Estimates for ideal, clean interfaces

Fd-3m ZrMo2(100) on top of P4_2/mnm iridium oxide (100); ML-predicted r²SCAN+rVV10; ideal work of separation (W_sep) 6.12 J/m²
Pmmn Ag3Sn(100) on Pnma Pt2Ge3(100); ML-predicted r²SCAN+rVV10; ideal work of separation (W_sep) 2.08 J/m²
R3m potassium nitrate (11-20) on top of R-3m NaRhO2(10-14); ML-predicted r²SCAN+rVV10; ideal work of separation (W_sep) 0.79 J/m²
P6_3/mmc ruthenium(0001) on top of I4_1md niobium arsenide (001); ML-predicted r²SCAN+rVV10; ideal work of separation (W_sep) 5.3 J/m²